Learned estimates of DFT results (not calculations).

## trigonal ScHfTaO<sub>6</sub> (space group P321, trigonal), (0001) slab
ML-r2SCAN results
surface energy γ: 1.4 J m⁻²